Estimates from a network trained on simulations (not simulated directly):

Formula, Space group, Case, Functional, E_f [eV]
monoclinic Zn6SeS5, No. 12, "Vac_Zn^0 defect, Zn-rich regime", ML-DFT (r2SCAN), 2.4